Throughout this document, values are a machine-learned model's estimates of what the named functional would produce, not calculations or measurements. Some random noise has been added.

Estimated separation energy per unit area (after relaxation, impurity kept on the side that minimizes the energy) for Ce(001) on Ta2C(01-12) (anti-CdI2 structure) with 1/2 ML of O between them (remark: not checked against measurements) (estimated r2SCAN): 2.6 J/m2.
Density functional theory with estimated r2SCAN+rVV10 puts the relaxed film-substrate work of separation for the Fe(110)/ZnF2(110) (rutile structure) stack with 9.7e14 atoms/cm² of C between the layers (remark: this method failed a lab check: a work of adhesion's change between two substrates) at 1.3 J/m².
For a film of Ag(001) on Ti-ended 211 MAX-type Ti2SC(0001) with 1.1e15 atoms/cm² of N at the interface (remark: not checked against measurements), estimated r2SCAN gives the relaxed work of separation (cost per unit area of detaching the film, with the impurity on the more favourable face) as 1.2 J/m2.
The estimated r2SCAN prediction for the relaxed separation work of Sn(100) on ZrN(110) (rock salt structure) with 1.20 ML of S trapped beneath the film (remark: not checked against measurements) is 0.3 J/m².
Entry for an interface holding B impurities at 8.1e14 cm⁻² between Sb(0001) and NiSi(011) (MnP structure) (remark: this method has passed no lab check, and failed one on pairs that react): estimated r2SCAN+rVV10 interfacial work of separation = 1.1 J/m².
Entry for TiN(001) on Ti-ended 312 MAX-type Ti3AlC2(0001) with 2.1 atoms/nm² of B between them (remark: not checked against measurements): estimated r2SCAN relaxed work of adhesion = 2.63 J/m2.
Estimated work of separation (relaxed separated slabs minus the joined interface, per unit area, with the impurity on its preferred side) for an overlayer of Bi(0001) on YB6(111) (calcium hexaboride structure) with P at a coverage of 2.14 ML at the buried interface (remark: not checked against measurements) (estimated r2SCAN): about 0.1 J/m2.
